{"compound": "AlGaN2(000-1)–ZrZn2 interface", "method": "ML-r²SCAN", "interfacial energy [J m⁻²]": -0.40}
{"compound": "tetragonal Mn2Au(001)/orthorhombic Ag3PO4(110) junction", "method": "ML-r²SCAN+rVV10", "remark": "this method failed a lab check", "separation work [J m⁻²]": 2.53}
{"compound": "Cd4TeSe2S", "space_group": "I-42m", "system": "I on Te's site", "method": "ML-HSE06", "remark": "further charges may be stable", "(+1/0) defect level above the top of the valence band [eV]": 1.54}
{"compound": "Tl(10-10)/ML MoS2", "method": "ML-r²SCAN+rVV10 with HSE06 band edges", "remark": "this method failed a lab check", "electron injection barrier [eV]": 0.24}